Estimates for ideal, clean interfaces

We ran estimated r2SCAN+rVV10 on P-6m2 MoP(10-11) on P4/mmm PdHg(101) and found that its work of separation is 2.46 J/m².